Task: estimate the ML-r2SCAN+rVV10 result for a cubic PbTiO3(110)/Rb2ZnCl4(001) junction (remark: this method failed a lab check).
Answer: work of separation W_sep 0.5 J/m²

Task: estimate the ML-r2SCAN+rVV10 result for P63/mmc Ti2AlN(0001) on Pbcn MgTe2O5(001) (remark: this method failed a lab check).
Answer: work of separation W_sep 4.9 J/m²